Estimated by a model fitted to DFT

Crystal & Symmetry & Case & Method & Remark & Result \\
\hline
m-hafnium(IV) oxide & - & pair made of sulfur replacing oxygen and manganese replacing hafnium (S_O–Mn_Hf) & ML-estimated HSE06 & shallow levels aren't counted & (−2/−3) triple acceptor level above the valence band 4.97 eV \\
α-aluminum(III) oxide & R-3c & pair made of an interstitial carbon atom and yttrium replacing aluminum (C_i–Y_Al) & ML-HSE06 & shallow levels aren't counted & (+1/0) donor level above the valence band 3.87 eV \\
3C-carborundum & F-43m & pair made of strontium replacing silicon and beryllium replacing silicon (Sr_Si–Be_Si) & ML-predicted HSE06 & - & association energy (isolated defects minus complex) for neutral pair from neutral constituents 1.88 eV \\
monoclinic zirconium(IV) oxide & P21/c & diffusion of interstitial sodium, q=+1 & ML-estimated r2SCAN & - & migration barrier 2.32 eV \\
diamond cubic elemental silicon & Fd-3m & pair made of an interstitial potassium atom and substitutional carbon (K_i–C_Si) & ML-HSE06 & shallow levels aren't counted & (+1/−1) transition level above the valence band 1.1 eV \\